KAlF4(102) on ferroelectric orthorhombic ZrO2(210) / ML-r²SCAN+rVV10 with HSE06 band edges / E_c(KAlF4) - E_c(ZrO2) 1.17 eV
SrCaSn(100) on TiO2(110) [P42/mnm] / ML-r²SCAN+rVV10 with HSE06 band edges / E_c(SrCaSn) - E_c(TiO2) 0.30 eV
Na4OI2(001) on KF(100) / ML-r²SCAN+rVV10 with HSE06 band edges / E_c(Na4OI2) - E_c(KF) -1.70 eV
BeSe(110) on MgTi2O5(110) / ML-r²SCAN+rVV10 with HSE06 band edges / E_c(BeSe) - E_c(MgTi2O5) 1.80 eV